Output of a DFT surrogate for materials that may not exist (not calculations):

In-Ta compound InTa (Fm-3m), (111)-oriented surface by ML-r²SCAN+rVV10 → surface energy 1.09 J m-2
Ag2HgSiO2S2 (C2), (001) surface by ML-r²SCAN → surface energy 0.33 J m-2